Predictions of a model fitted to DFT for materials that may not exist (not simulated directly):

Within ML-r²SCAN with HSE06 band edges, Ho_Ca in calcium thiocyanate (Ca(SCN)₂) [C2/c] (remark: further charges may be stable; 4f levels left out) is found to have a transition level below conduction band (+1/0) of 1.31 eV.
Within ML-DFT-r2SCAN, Zr₃Rh₂Y₃ [P6̄2m] is found to have a resistivity times mean free path along worst axis of 28.0 ×10⁻¹⁶ Ω m².